{"formula": "ordered BeGeAs₁.₅P₀.₅", "sg": "C2, no. 5", "case": "substitutional copper on the beryllium site (Cu_Be)", "xc": "ML-DD-RSH-CAM", "remark": "further charges may be stable", "ε(0/-1) − E_v [eV]": 0.21}